Surrogate-model predictions

Compound & Space group & Case & Theory & Remark & Result \\
\hline
wurtzite GaN & - & La occupying one Ga site and the N monovacancy on neighbouring sites & surrogate HSE06 & - & association energy for La_Ga(0) + v_N(+3) → La_Ga–v_N(+3) 1.42 eV \\
4H-SiC & - & nearest-neighbour configuration of Na occupying one Si site and a single O atom replacing C & ML-predicted HSE06 & - & binding energy (Fermi level at the conduction band's bottom) 2.98 eV \\
rutile SnO2 & - & interstitial H atoms in charge state -1 & ML-r2SCAN & - & migration barrier 0.72 eV \\
beta-Ga2O3 & C2/m & Lu substituting for Ga next to a vacancy on the Ga site & ML-predicted HSE06 & - & binding energy of the -3 complex 0.38 eV \\
HfO2 & Pca21 & complex of a Ni atom at an interstitial site and an extra, interstitial O atom & ML-predicted HSE06 & - & binding energy for Ni_i(+1) + O_i(-2) → Ni_i–O_i(-1) 0.81 eV \\
hexagonal La2O3 & - & Sb_La substitution beside Lu at a La site & ML-estimated HSE06 & - & binding energy with the Fermi level at mid-gap 0.24 eV \\
monoclinic ZrO2 & P21/c & In on Zr's site next to W on Zr's site & ML-estimated HSE06 & shallow levels aren't counted & transition level above valence band (+2/+1) 0.25 eV \\
θ-Al2O3 & - & nearest-neighbour pair of a vacant O site and the Sr-on-Al substitution & ML-HSE06 & - & binding energy (positive if they attract) (Fermi level at the valence band's top) 1.01 eV \\
bixbyite Y2O3 & - & indium on the yttrium site paired with silicon substituting for yttrium & estimated HSE06 & shallow levels aren't counted & +1/-1 ionization level above the VBM 4.7 eV \\
diamond cubic Si & - & Ag in place of one Si atom next to C at a Si site & ML-estimated HSE06 & shallow levels aren't counted & transition level above valence band (0/-1) 0.65 eV \\
alpha-quartz SiO2 & P3221 & vacant O site beside Lu on the Si site & ML-HSE06 & - & binding energy (positive if they attract) (Lu_Si(-1) + v_O(0) → Lu_Si–v_O(-1)) 0.7 eV \\
zinc-blende GaSb & - & vacancy on the Ga site paired with a Ni atom at an interstitial site & estimated HSE06 & - & binding energy at E_F = the valence band's top 0.74 eV \\